## Ag3PS4(100) (Pmn2_1) with a KCl(110) (Fm-3m) overlayer
ML-r2SCAN+rVV10 results
remark: this method failed a lab check
work of separation (WoS): 0.40 J m-2

## Si2CN4(100) (Aea2) with a KAgO(101) (I4/mmm) overlayer
ML-r2SCAN+rVV10 results
remark: this method failed a lab check
work of separation (WoS): 1.03 J m-2

## PdSe(001) (P4_2/mbc) with a Cu2HgSiS4(010) (Pmn2_1) overlayer
ML-r2SCAN+rVV10 results
remark: this method failed a lab check
work of separation (WoS): 0.62 J m-2

## Bi(0001) (R-3m) with a CuAl(11-2) (C2/m) overlayer, fit 2
ML-r2SCAN+rVV10 results
remark: this method failed a lab check
work of separation (WoS): 1.01 J m-2

## TiB2(10-12) (P6/mmm) with a Ru2Si(010) (Pnma) overlayer
ML-r2SCAN+rVV10 results
remark: this method failed a lab check
work of separation (WoS): 4.52 J m-2

## Ba4As2O(101) (I4/mmm) with an AuSn(10-10) (P6_3/mmc) overlayer
ML-r2SCAN+rVV10 results
remark: this method failed a lab check
work of separation (WoS): 1.12 J m-2

## CdGeAs2(110) (I-42d) with a Li3TaO4(001) (C2/c) overlayer
ML-r2SCAN+rVV10 results
remark: this method failed a lab check
work of separation (WoS): 0.51 J m-2

## ZnSe2(100) (Pa-3) with a Ca2Si(100) (Pnma) overlayer
ML-r2SCAN+rVV10 results
remark: this method failed a lab check
work of separation (WoS): 2.12 J m-2

## Cu2ZnSnS4(100) (I-4) with a NaBiO3(0001) (R-3) overlayer
ML-r2SCAN+rVV10 results
remark: this method failed a lab check
work of separation (WoS): 0.21 J m-2

## Fm-3m SrF2(110) on R-3m Sb2Te3(0001)
ML-r2SCAN+rVV10 results
remark: this method failed a lab check
work of separation (WoS): 0.25 J m-2

## Pnma ThS2(100) on Pnnm CuSe2(101)
ML-r2SCAN+rVV10 results
remark: this method failed a lab check
work of separation (WoS): 0.58 J m-2

## BaTiO3(100) (P4mm) with a Ba2MgWO6(110) (Fm-3m) overlayer, fit 3
ML-r2SCAN+rVV10 results
remark: this method failed a lab check
work of separation (WoS): 1.39 J m-2

## Bi2O3(10-1) (P2_1/c) with a ZnS(110) (F-43m) overlayer
ML-r2SCAN+rVV10 results
remark: this method failed a lab check
work of separation (WoS): 0.52 J m-2

## Pnma TiSi(001) on P42/mnm MnF2(100)
ML-r2SCAN+rVV10 results
remark: this method failed a lab check
work of separation (WoS): 1.15 J m-2

## ZnGeP2(100) (I-42d) with a Pt2Si3(0001) (P6_3/mmc) overlayer
ML-r2SCAN+rVV10 results
remark: this method failed a lab check
work of separation (WoS): 1.77 J m-2

## Fm-3m Co2FeAl(110) on P4/mmm NbRu(101)
ML-r2SCAN+rVV10 results
remark: this method failed a lab check
work of separation (WoS): 4.66 J m-2

## SrSn2As2(0001) (R-3m) with a WB2(10-12) (P6_3/mmc) overlayer
ML-r2SCAN+rVV10 results
remark: this method failed a lab check
work of separation (WoS): 1.23 J m-2

## Im-3m V(100) on P4/nmm AgLaOS(001), fit 3
ML-r2SCAN+rVV10 results
remark: this method failed a lab check
work of separation (WoS): 2.59 J m-2

## HfZrO4(101) (P-1) [baddeleyite (-101)] with a Ta2Se(001) (P4/nmm) overlayer
ML-r2SCAN+rVV10 results
remark: this method failed a lab check
work of separation (WoS): 0.57 J m-2

## Fm-3m Ag(100) on R-3m NaErS2(0001)
ML-r2SCAN+rVV10 results
remark: this method failed a lab check
work of separation (WoS): 0.42 J m-2

## CaAgP(10-10) (P-62m) with a ScPd3(100) (Pm-3m) overlayer
ML-r2SCAN+rVV10 results
remark: this method failed a lab check
work of separation (WoS): 2.71 J m-2

## HoN(100) (Fm-3m) with an InAs(110) (F-43m) overlayer
ML-r2SCAN+rVV10 results
remark: this method failed a lab check
work of separation (WoS): 0.58 J m-2

## SiC(110) (F-43m) with a RuO2(100) (P4_2/mnm) overlayer
ML-r2SCAN+rVV10 results
remark: this method failed a lab check
work of separation (WoS): 3.73 J m-2

## CaCO3(0001) (R-3c) with a BaAl2O4(0001) (P6_322) overlayer
ML-r2SCAN+rVV10 results
remark: this method failed a lab check
work of separation (WoS): 1.70 J m-2